{"compound": "silicon yttrium calcium oxide glass (Si0.49Y0.35Ca0.16O1.665)", "method": "ML-r2SCAN+rVV10", "remark": "a learned potential made the glass", "density [g/cm³]": 3.6}